O6 Ti2 Zr1 (space group #146), (0001)-oriented surface by ML-r2SCAN → IP 8.28 eV
3C-SiC(110) covered by YGa$_{6}$ by ML-r2SCAN with HSE06 band edges (remark: this method failed a lab check) → Φ$_{Bn}$ 0.71 eV
amorphous Si-Mg-Ba-O-N (cation ratio Si:Mg:Ba = 73:16:11, N/(N+O) = 0.07) by ML-r2SCAN+rVV10 (remark: a learned potential made the glass) → formation energy per atom -2.88 eV/atom
GaSe monolayer contacted by Nb$_{2}$CS$_{2}$ by ML-r2SCAN+rVV10 → work per unit area to rigidly separate the interface 0.28 J/m^2
BaCu$_{2}$S$_{2}$(100) (Pnma)/BN(0001) (P6$_{3}$/mmc) junction by ML-r2SCAN+rVV10 (remark: this method failed a lab check) → interfacial work of separation 0.42 J/m^2
Ba3PbF8 (space group I4/mmm) by ML-r2SCAN (remark: without LO-TO splitting) → ω$_{max}$(Γ) 310 cm-1
SrLaTe4 (space group Pmma), (201) surface by ML-r2SCAN → WF 4.30 eV
I4/mmm Sr2TiO4(001) on Fd-3m Si(110) by ML-r2SCAN+rVV10 with HSE06 band edges → ΔE$_{v}$ (Sr$_{2}$TiO$_{4}$ relative to Si) -3.04 eV
Fm-3m CdO(100) on Pm-3m BaSnO3(100), fit 2 by ML-r2SCAN+rVV10 with HSE06 band edges → ΔE$_{v}$ (CdO relative to BaSnO$_{3}$) 0.50 eV
(SiO$_{2}$)$_{0.67}$(MgO)$_{0.33}$ glass by ML-HSE06 (remark: a learned potential made the glass) → estimated bandgap with tail states 5.51 eV
Bi$_{2}$Se$_{3}$ monolayer contacted by Ru(10-10) by ML-r2SCAN+rVV10 with HSE06 band edges (remark: this method failed a lab check) → Φ$_{Bn}$ -0.45 eV
BAs(001) covered by ErGa$_{2}$ by ML-r2SCAN → interface energy per unit area 0.42 J/m^2
Cl4 F2 K2 U1 (space group #2), neutral Va$_{\mathrm{U}}$ defect, U-rich by ML-r2SCAN+U → formation enthalpy 10.36 eV
Bi2 P1 Pd6 (space group #189) by ML-r2SCAN → bare plasma frequency ω$_{pl}$ 4.19 eV
Ag8 Bi7 Ge1 S16 (space group #143) by ML-r2SCAN → enthalpy of formation -0.30 eV/atom
Al3 Ga1 O8 Sr2 (space group #4) by ML-r2SCAN+U, with HSE06's ε∞ → total (electronic + ionic) dielectric constant 8.8
La$_{2}$Sn$_{2}$O$_{7}$(100) (Fd-3m) deposited on K$_{3}$Bi(10-10) (P6$_{3}$/mmc) by ML-r2SCAN+rVV10 with HSE06 band edges → ΔE$_{v}$ (La$_{2}$Sn$_{2}$O$_{7}$ relative to K$_{3}$Bi) -2.88 eV
Bi4 Sb1 Y5 (space group #71) by ML-r2SCAN+rVV10 → estimated energy gap 0.00 eV
ScAsS$_{4}$ bilayer by ML-r2SCAN+rVV10 (remark: this method failed a lab check) → work of adhesion 0.239 J/m^2
calcium squarate (space group #141) by ML-HSE06 → estimated energy gap 4.67 eV
Ba4Gd2O9 (space group P63/mmc) by ML-r2SCAN → estimated energy gap 2.56 eV
Sn4In2Si (space group P21/m) by ML-r2SCAN → enthalpy of formation 0.08 eV/atom
Ge4 O12 Sr2 Th1 (space group #125) by ML-HSE06 → clamped-ion dielectric permittivity ε(∞) 3.19
NaF(100) (Fm-3m) deposited on SnO$_{2}$(110) (P4$_{2}$/mnm) by ML-r2SCAN+rVV10 with HSE06 band edges → ΔE$_{v}$ (NaF relative to SnO$_{2}$) -1.83 eV